ZnIn₂S₄ [#227], V(S)⁰, S-rich regime
functional: ML-r2SCAN+rVV10
formation energy: 2.9 eV

Sr₈HoLu₃Bi₄O₂₄ [#5]
functional: ML-r2SCAN+rVV10
E_f: -2.7 eV atom⁻¹

GeSeS [Pmn21]
functional: ML-r2SCAN+rVV10
hole effective mass m_p*: 0.9 m₀

W(110) on Na2O(111) (antifluorite structure)
functional: ML-r2SCAN+rVV10 with HSE06 band edges
Φ_Bn: 2.5 eV

SrSi₂O₅ [#62], strontium vacancy migration, ion charge: 2, path: the easiest
functional: ML-HSE06 on a learned potential's paths
migration barrier: 1.8 eV

fcc Pd(111)/orthorhombic GdAlO₃(110)
functional: ML-r2SCAN+rVV10 with HSE06 band edges
remark: this method failed a lab check; 4f levels left out
Φ_Bn: 3.7 eV

(11-23) NdGaO₃ surface [#167]
functional: ML-RPBE
Cl adsorption energy (RPBE): 0.1 eV

orthorhombic SrCO₃(001)/TiO₂(101) (I4₁/amd) interface
functional: ML-r2SCAN+rVV10 with HSE06 band edges
band offset VBM(SrCO₃) − VBM(TiO₂): 0.6 eV

(11-20) Ba₃Zr₂S₆ surface [#167]
functional: ML-r2SCAN meta-GGA
r²SCAN adsorption energy of H: -0.4 eV

BaLaZr3Os2SnS [I4/mmm]
functional: ML-r2SCAN meta-GGA
E_f: -0.9 eV atom⁻¹

RbNaOs₂O₈ [#12]
functional: ML-r2SCAN meta-GGA
average electron effective mass: 8 m₀

a-Si₂₉.₈La₅.₅B₃.₉O₃₅.₃N₂₅.₆
functional: ML-r2SCAN meta-GGA
remark: a learned potential made the glass
static relative permittivity ε_r: 9